Estimated by a model fitted to DFT

Formula	Theory	Remark	Work of separation [J/m²]
TiAl3 (101) deposited on RbBr (100)	surrogate r2SCAN+rVV10	this method failed a lab check: work of separation	0.4
Fm-3m Au(111) on P213 PdGa(100)	surrogate r2SCAN+rVV10	-	2.2
YB6 (110) deposited on Ti3InN (100)	surrogate r2SCAN+rVV10	-	3.9
Pb (111) deposited on LaSeF (0001)	surrogate r2SCAN+rVV10	this method failed a lab check: work of separation	0.5
TiAl (001) deposited on Ni2Si (100)	surrogate r2SCAN+rVV10	-	4.6
R-3m LiPb(10-11) on I-43d Sc4C3(110)	surrogate r2SCAN+rVV10	this method failed a lab check: work of separation	1.9
KI (110) deposited on ZnCN2 (110)	surrogate r2SCAN+rVV10	-	0.4
Pnma ZrPtGe(001) on Pm-3m ZrRh3(100)	surrogate r2SCAN+rVV10	-	4.4